# ML estimates for known or invented materials

We ran ML-r2SCAN meta-GGA on Ta7W5 (space group P4/mmm) and found that its imaginary part of the interband dielectric function at 2 eV is 17.6.